Output of a DFT surrogate for materials that may not exist (not calculations)

LuMg4V2Co3 (space group P4/mmm) by ML-DFT-r2SCAN -> ωp 2.80 eV
non-crystalline Si0.72Ge0.19Al0.09O1.955 by ML-r2SCAN with HSE06's shift (remark: a learned potential made the glass; this method failed a lab check) -> predicted optical band gap (Tauc) 5.94 eV
non-crystalline Ta0.63Bi0.37O2.13 by ML-r2SCAN with HSE06's shift (remark: a learned potential made the glass; this method failed a lab check) -> predicted optical band gap (Tauc) 4.16 eV
non-crystalline Bi–As–Se (39 at.% Bi, 22 at.% As and 39 at.% Se) by ML-r2SCAN with HSE06's shift (remark: a learned potential made the glass; this method failed a lab check) -> predicted optical band gap (Tauc) 1.01 eV
chlorine in palladium at 450 K by ML-DFT-r2SCAN -> grain boundary segregation free energy -0.90 eV
In10Sn9Bi2Sb6 (space group Pc) by ML-r2SCAN+rVV10 -> formation energy -0.03 eV per atom
non-crystalline N-Si-H-C (21 at.% Si, 12 at.% H and 8 at.% C, balance N, density 2.283 g/cm³) by ML-r2SCAN+rVV10 (remark: a learned potential made the glass) -> formation energy per atom -0.77 eV per atom
TaGd2O5 (space group #14) by ML-DFT-r2SCAN (remark: without LO-TO splitting) -> highest optical phonon frequency at Γ 768 cm^-1
non-crystalline Si0.24Te0.52S0.24 by ML-r2SCAN+rVV10 (remark: a learned potential made the glass) -> formation energy per atom -0.20 eV per atom
Ca5SrH12 (space group #61) by ML-DFT-r2SCAN -> electron band mass 1.05 m_e
Hg2Ca4CsSbC16 (space group #162) by ML-r2SCAN+rVV10 -> G-modulus 45.9 GPa
Na3Ir4Ge4 (space group I-43m) by ML-DFT-r2SCAN -> formation energy -0.35 eV per atom
ScAu on SiGe(110) by ML-r2SCAN with HSE06 band edges (remark: this method failed a lab check) -> n-type SBH 0.52 eV
CuCr2Se4 (space group Fd-3m) by ML-DFT-HSE06 (remark: without LO-TO splitting) -> highest optical phonon frequency at Γ 293 cm^-1
IrMg3O6 (space group #3) by ML-DFT-r2SCAN -> G-modulus 75 GPa
La2O3 (space group #141) by ML-DFT-r2SCAN (remark: without LO-TO splitting) -> highest optical phonon frequency at Γ 496 cm^-1
W2Si3O12 (space group #150), point defect Va(W)^{0}, under tungsten-rich conditions by ML-r2SCAN+U -> formation enthalpy 14.91 eV
VPd2/β-Ga2O3(010) contact by ML-r2SCAN with HSE06 band edges (remark: this method failed a lab check) -> n-type SBH 0.41 eV
GaAs0.3125Sb0.6875/In0.25Al0.75Sb on InP(001) by ML-HSE06 + spin-orbit coupling (remark: this method failed a lab check) -> VBO (GaAs0.3125Sb0.6875 relative to In0.25Al0.75Sb) -0.02 eV
FeLa3B2O9 (space group #146), point defect Va(O)^{0}, under oxygen-rich conditions by ML-DFT-r2SCAN -> formation enthalpy 4.72 eV
GaN covered by a-Si0.8Zn0.2Se1.8 by ML-r2SCAN with hybrid band edges (remark: a learned potential made the glass; this method failed a lab check) -> conduction band offset (Si0.8Zn0.2Se1.8 relative to GaN) 1.67 eV
CaGe2S4 (space group #62) by ML-GW (G0W0@r2SCAN) -> predicted band-gap energy 3.05 eV
ordered In0.25Al0.75As (space group #215), point defect Si(Al) by an ML model of the study of a defect (r2SCAN, against HSE06's band edges) (remark: further charges may be stable) -> defect formation energy for a midgap Fermi level, minimized over the allowed atomic chemical potentials 0.42 eV
Ca(001) on a NaTaO3(010) (orthorhombic perovskite type) substrate by ML-r2SCAN+rVV10 with HSE06 band edges -> n-type SBH -0.11 eV
Rh2Si (space group Pnma) by ML-r2SCAN+rVV10 -> bulk modulus B 253 GPa
amorphous SiO2/HfO2 with a mixed-oxide dipole layer (75% Mg, 25% Te) by ML-DFT-r2SCAN (remark: a learned potential made the glass; this method failed a lab check; the HfO2 is largely crystalline) -> Vth change -0.400 V
hexagonal TaSi2(10-10)/cubic MgS(100), coincidence cell 2 by ML-r2SCAN+rVV10 with HSE06 band edges (remark: this method failed a lab check) -> n-type SBH 1.24 eV
Ni2Au11 (space group I-43m), Ni and Au on each other's sites, charge: 0 by ML-DFT-r2SCAN -> defect formation energy E_form of a closely spaced antisite pair 0.10 eV
RhIr2Ca2Sr3 (space group #216) by ML-DFT-r2SCAN -> ωp 2.72 eV
non-crystalline In0.64Si0.2Sn0.1Li0.06O1.59 by ML-r2SCAN+rVV10 (remark: a learned potential made the glass) -> formation energy per atom -2.07 eV per atom
Cd(0001) on a Zr-terminated SrZrO3(010) (orthorhombic perovskite type) substrate by ML-r2SCAN+rVV10 (remark: this method failed a lab check) -> W_sep 0.67 J/m²
CuPd(110) on WO3(−101) (monoclinic tungsten trioxide structure) by ML-r2SCAN+rVV10 with HSE06 band edges -> n-type SBH 0.06 eV